Estimates, from a fitted model

ML-estimated Debye temperature [kelvins]:
Sr0.0425Ba0.8075Ir4As12 305
CrF6 (chromium(VI) fluoride) 226
SmPdSi2 369
Yb(GaRh)2 241
CaSiRh 317
Si2Fe3Te6 184
Pr3Ga5O12 500
BaRhBi 161
CaV6As6 376
Rb1.8K0.2CoI4 108
SrTbAuTe3 169
Al0.98Co0.495Ni0.495Sn0.03 519
Mg4P6Pd7 273
Ba7La6Sm6Sn2O29 366
Fe6Mo6C 464
Ce6Zn23As 273
Be3Bi2 233
LaIrAl3 303
YIn4 182
MgNb2C 476
Nb0.96V0.04 270
Ta6FeNi5 307
AlCo3 418
Al5Ge2 394